Output of a DFT surrogate:

monoclinic CaGe2Sb2Pd8Au6 [Pm, No. 6], (1 0 -1) face by an ML model of the study of adsorption in HSE06 (starting from r2SCAN's structures) → HSE06 adsorption energy of S -1.03 eV
tetragonal Al2Fe5Si [I4/mmm, No. 139], (1 1 4) face by ML-RPBE → RPBE ΔE_ads(*H) -0.65 eV
TaFeAs [P63mc], (0001) surface by ML-RPBE → RPBE ΔE_ads(*C) 1.65 eV
NiAuPt [Imma], (110) surface by ML-RPBE → CO adsorption energy (RPBE) -1.33 eV
monoclinic Ru4Ni3Cu12Co9Zn4 [Pm, No. 6], (0 0 1) face by an ML model of the study of adsorption in HSE06+D4 (starting from r2SCAN's structures) → E_ads(H) from HSE06+D4 -0.35 eV
Ni2As [P-62m], (0001) surface by ML-r2SCAN meta-GGA → E_ads(Cl) from r2SCAN -1.13 eV
tetragonal AlAg7Ge2 [I4/mmm, No. 139], (0 0 1) face by ML-BEEF-vdW, on RPBE's structures → BEEF-vdW-computed energy of adsorption for OOH 3.49 eV
monoclinic Al3W [C2/m, No. 12], (0 1 0) face by ML-r2SCAN meta-GGA → E_ads(H) from r2SCAN -0.55 eV
orthorhombic Ag2HgGeTe4 [I222, No. 23], (0 1 1) face by ML-RPBE → RPBE ΔE_ads(*N) 2.11 eV
hexagonal PdBaO3 [P6_3/mmc, No. 194], (10-10) face by ML-RPBE → RPBE ΔE_ads(*S) 0.46 eV
hexagonal Ru19La5As12 [P-62m, No. 189], (10-11) face by ML-RPBE → RPBE ΔE_ads(*H) -0.76 eV
YIn15O24 [P2/c], (110) surface by an ML model of the study of adsorption in HSE06+D4 (starting from r2SCAN's structures) → E_ads(H) from HSE06+D4 -0.86 eV